ML-r2SCAN+rVV10 gives 1L-ZrSe₂ supported on Bi(011̄2) a unrelaxed work of separation of 0.37 J/m².
ML-r2SCAN+rVV10 predicts that monolayer ZrS2 on Mo(110) has a unrelaxed work of separation of 2.50 J/m².
ML-r2SCAN+rVV10 gives 1L-Bi₂Se₃ supported on IrTe₂ a unrelaxed work of separation of 0.29 J/m².
ML-r2SCAN+rVV10 gives 1L-InSe supported on Pb(100) a unrelaxed work of separation of 0.30 J/m².
ML-r2SCAN+rVV10 gives monolayer PdS2 on Td-MoTe2 a unrelaxed work of separation of 0.28 J/m².
ML-r2SCAN+rVV10 predicts that monolayer GeS on Ti(0001) has a unrelaxed work of separation of 5.53 J/m².
ML-r2SCAN+rVV10 predicts that monolayer MoSe2 on CoSi2(111) has a unrelaxed work of separation of 0.40 J/m².
ML-r2SCAN+rVV10 gives 1L-TiS₃ supported on Cu(100) a unrelaxed work of separation of 1.55 J/m².
ML-r2SCAN+rVV10 predicts that 1L-SnO supported on Y(101̄0) has a unrelaxed work of separation of 1.69 J/m².
ML-r2SCAN+rVV10 gives 1L-SnSe₂ supported on Cu(110) a unrelaxed work of separation of 3.69 J/m².
ML-r2SCAN+rVV10 predicts that monolayer PdSe2 on Al(110) has a unrelaxed work of separation of 1.99 J/m².
ML-r2SCAN+rVV10 gives 1L-SnS₂ supported on Mg(0001) a unrelaxed work of separation of 7.94 J/m².